Estimates for ideal, clean interfaces

We ran ML-estimated r2SCAN+rVV10 on NbIr3 (100) (Pm-3m)/RbCl (110) (Fm-3m) (remark: this method failed a lab check: work of separation) and found that its work per unit area to separate the interface into two free surfaces is 0.61 J m⁻².